Surrogate-model predictions

## 3C-SiC, Cd_C + V_C complex in charge state -4
ML-estimated r2SCAN results
kinetic barrier to long-range diffusion: 4.75 eV